{"compound": "monoclinic Co2FeO6Ta", "space_group": "P21", "method": "ML-r2SCAN+U+rVV10", "rigidity modulus [GPa]": 66}
{"compound": "monoclinic copper niobate", "space_group": "P21/c", "method": "ML-r2SCAN+U", "rigidity modulus [GPa]": 61}
{"compound": "tetragonal CoNi2Se", "space_group": "P4/nmm", "method": "ML-r²SCAN", "rigidity modulus [GPa]": 29.0}
{"compound": "Ag2BeSiTeSe3", "space_group": "P1", "method": "ML-r²SCAN", "rigidity modulus [GPa]": 19.5}